Estimates for ideal, clean interfaces

{"formula": "Pnma LaFeO3(100) on P-4m2 AlInP2(001) [zincblende (100)]", "xc": "estimated r²SCAN+rVV10", "ideal work of separation [J/m²]": 0.9}
{"formula": "B2 HoMg (100)/Ruddlesden-Popper Ca3Ti2O7 (100) interface", "xc": "estimated r²SCAN+rVV10", "remark": "this method failed a lab check: work of separation", "ideal work of separation [J/m²]": 2.1}
{"formula": "Fm-3m YSe(100) on I4/mmm Pt2Si(100)", "xc": "estimated r²SCAN+rVV10", "ideal work of separation [J/m²]": 2.4}
{"formula": "P-421c Pd4Se(001) on P63/mcm Ta5N6(10-10)", "xc": "estimated r²SCAN+rVV10", "ideal work of separation [J/m²]": 4}
{"formula": "C15 YRh2 (111)/rhombohedral Ti5Al2C3 (0001) interface", "xc": "estimated r²SCAN+rVV10", "ideal work of separation [J/m²]": 3.8}
{"formula": "Fm-3m Cs2TeCl6(110) on I-42d ZnGeP2(110)", "xc": "estimated r²SCAN+rVV10", "ideal work of separation [J/m²]": 0.4}
{"formula": "orthorhombic Pd3B (110)/scheelite-type ZrGeO4 (001) interface", "xc": "estimated r²SCAN+rVV10", "remark": "this method failed a lab check: work of separation", "ideal work of separation [J/m²]": 1.3}
{"formula": "R-3m KBiS2(11-20) on P-421m AgYTe2(100)", "xc": "estimated r²SCAN+rVV10", "ideal work of separation [J/m²]": 0.3}
{"formula": "rhombohedral SmSI (0001)/scheelite-type SrZnF4 (001) interface", "xc": "estimated r²SCAN+rVV10", "ideal work of separation [J/m²]": 0.3}
{"formula": "Ru(0001) on AlN(10−10) (wurtzite structure)", "xc": "estimated r²SCAN+rVV10", "remark": "this method failed its lab check", "ideal work of separation [J/m²]": 2.7}
{"formula": "Cmcm NiB(010) on P-6m2 ZrTe(11-20)", "xc": "estimated r²SCAN+rVV10", "ideal work of separation [J/m²]": 1.8}
{"formula": "triclinic Nb2Se9 (001)/hexagonal InN (11-20) interface", "xc": "estimated r²SCAN+rVV10", "ideal work of separation [J/m²]": 0.6}